These calculated values have been blurred a little, so none is exact

GaN (gallium nitride), C(N)–B(Ga) pair by approximate HSE06 hybrid DFT (remark: B_Ga–C_N(+4) has rearranged away from the named sites; B_Ga–C_N(+3) has rearranged away from the named sites) -> transition level ε(+4/+3) measured from the VBM 0.17 eV
WSe2 (P63/mmc), vanadium migration by the interstitial mechanism, bulk 2H, charge +2, unpaired electrons: 3 by approximate HSE06 hybrid DFT (remark: r2SCAN's barrier changed by -0.15 eV from the smaller supercell to the larger, so it may not be converged in the cell's size; In r2SCAN, at the lowest form or the saddle, the supercell's whole layers have slid past each other by 0.3 Å, which one atom in a real crystal can't cause, so the real barrier may differ) -> barrier to migration along the (0 0 1) plane 1.42 eV
ordered Hf0.5Zr0.5O2 (Pc), Sr(Hf)–Si(Hf) pair, ordered alloy phase by approximate HSE06 hybrid DFT (remark: the host may rearrange around Si_Hf–Sr_Hf(0)) -> Eb (positive means attraction) for Si(Hf)^{×} + Sr(Hf)^{×} → (Si(Hf)–Sr(Hf))^{×} 1.83 eV
sinoite (disilicon dinitride oxide), N(O)–N(O) pair by approximate HSE06 hybrid DFT -> Eb (positive means attraction) for N(O)^{×} + N(O)^{×} → (N(O)–N(O))^{×} 0.74 eV
GaAs (gallium arsenide), V(As)–Sn(Ga) pair by approximate HSE06 hybrid DFT (remark: Sn_Ga–v_As can rearrange into a lower defect) -> transition level ε(+2/0) measured from the VBM 0.63 eV
Si (silicon), Li(i)–V(Si) pair by approximate HSE06 hybrid DFT (remark: the atom fills the vacancy) -> transition level ε(+1/0) measured from the VBM 0.6 eV
baddeleyite-type hafnium oxide, F(O)–C(O) pair by approximate HSE06 hybrid DFT (remark: C_O–F_O(+5) may not be converged) -> transition level ε(+5/+4) measured from the VBM 2.14 eV
monoclinic zirconia, V(O)–Ga(Zr) pair by approximate HSE06 hybrid DFT -> Eb (positive means attraction) for neutral defects 3.21 eV
SnO (tin monoxide) (P4/nmm), interstitial vanadium diffusion, tetragonal, 2+ charge state, unpaired electrons: 3 by approximate HSE06 hybrid DFT -> barrier to migration along the (0 0 1) plane 1.3 eV
4H-silicon carbide, C(Si)–As(Si) pair by approximate HSE06 hybrid DFT -> Eb (positive means attraction) for As(Si)^{•} + C(Si)^{×} → (As(Si)–C(Si))^{•} -0.1 eV
cubic indium oxide, Zr(In)–Zr(In) pair by approximate HSE06 hybrid DFT -> Eb (positive means attraction) for Zr(In)^{•} + Zr(In)^{•} → (Zr(In)–Zr(In))^{••} -0.68 eV
monoclinic gallium oxide, N(O)–Li(Ga) pair by approximate HSE06 hybrid DFT -> Eb (positive means attraction) for neutral defects 1.77 eV
AlN (aluminum nitride), S(N)–Hf(Al) pair by approximate HSE06 hybrid DFT (remark: at or just beyond a band edge in HSE06) -> transition level ε(0/-1) measured down from the CBM -0.21 eV
Sc2O3 (Ia-3), Sb migration by the interstitial mechanism, bixbyite, charge +1 by approximate r2SCAN meta-GGA -> E_mig for 3D diffusion 2.58 eV
cubic yttrium oxide, point defect Zn(Y) by approximate HSE06 hybrid DFT (remark: the host may rearrange around Zn_Y(+1); the host may rearrange around Zn_Y(+2)) -> transition level ε(+2/+1) measured from the VBM 0.63 eV
Ge (germanium), H(i)–Si(Ge) pair by approximate HSE06 hybrid DFT -> Eb (positive means attraction) for Si(Ge)^{×} + H(i)^{•} → (Si(Ge)–H(i))^{•} -0.33 eV
Y3Al5O12 (Ia-3d), B migration by the interstitial mechanism, garnet, charge +3 by approximate r2SCAN meta-GGA -> E_mig for 3D diffusion 0.74 eV
HfSiO4 (hafnium silicate) (I41/amd), V(O)–B(Si) pair by approximate HSE06 hybrid DFT -> Eb (positive means attraction) for B(Si)′ + V(O)^{×} → (B(Si)–V(O))′ -1.04 eV
2H-tungsten disulfide, Mo(W)–Cl(S) pair by approximate HSE06 hybrid DFT -> transition level ε(+1/0) measured down from the CBM 1.18 eV
anatase titanium dioxide (I41/amd), Y(Ti)–Al(Ti) pair by approximate HSE06 hybrid DFT -> Eb (positive means attraction) for neutral defects 1.01 eV
corundum (alumina), O(i)–Ge(Al) pair by approximate HSE06 hybrid DFT -> transition level ε(+1/-1) measured from the VBM 3.92 eV
c-boron nitride, C(B)–C(B) pair by approximate HSE06 hybrid DFT -> transition level ε(+2/+1) measured from the VBM 3.79 eV
alpha-quartz SiO2 (P3221), Ga on Si's site next to interstitial Li by approximate HSE06 hybrid DFT (remark: Ga_Si–Li_i can rearrange into a lower defect) -> Eb (positive means attraction) for Ga(Si)′ + Li(i)^{•} → (Ga(Si)–Li(i))^{×} 1.25 eV
InP (indium phosphide), Si(In)–S(P) pair by approximate HSE06 hybrid DFT (remark: at or just beyond a band edge in HSE06) -> transition level ε(+1/0) measured from the VBM 1.61 eV
ZrN (zirconium nitride) (Fm-3m), S–vacancy pair moving on the N sublattice, rock-salt by approximate r2SCAN meta-GGA -> E_mig for 3D diffusion 4.38 eV
A-lanthanum oxide, Zr(La)–Hf(La) pair by approximate HSE06 hybrid DFT -> Eb (positive means attraction) for Hf(La)′ + Zr(La)′ → (Hf(La)–Zr(La))′′ -0.35 eV
GaP (F-43m), Ca migration by the interstitial mechanism, zinc-blende, charge +2 by approximate r2SCAN meta-GGA -> E_mig for 3D diffusion 0.9 eV
tetragonal rutile tin dioxide, In(Sn)–Ga(Sn) pair by approximate HSE06 hybrid DFT (remark: the host may rearrange around Ga_Sn–In_Sn(0)) -> Eb (positive means attraction) for neutral defects 0.69 eV
zinc-blende boron arsenide, Si(B)–Si(As) pair by approximate HSE06 hybrid DFT -> Eb (positive means attraction) for Si(As)′ + Si(B)^{•} → (Si(As)–Si(B))^{×} 0.65 eV
CaF2 (Fm-3m), La on Ca's site next to O on F's site by approximate HSE06 hybrid DFT (remark: the host may rearrange around La_Ca–O_F(+2)) -> transition level ε(+2/+1) measured from the VBM 1.56 eV
GeO2 (germanium dioxide) (P42/mnm), Fe(i) diffusion, rutile, 3+ charge state, unpaired electrons: 1 by approximate HSE06 hybrid DFT (remark: By the program's test, r2SCAN's top is a crossing of two electronic states, and not a smooth saddle; If the spin changes on the way, to 3 unpaired electrons, the barrier in r2SCAN in the smaller cell could be as low as 1.03 eV; If the spin changes on the way, to 5 unpaired electrons, the barrier in r2SCAN could be as low as 0.42 eV; In HSE06 the form with 5 unpaired electrons is 0.19 eV lower, and its own barrier is 0.32 eV) -> [0 0 1] migration barrier 1.51 eV